Cd4O14PaSb3 [P2_1/m] | ML-r2SCAN+rVV10 | estimated energy gap 2.0 eV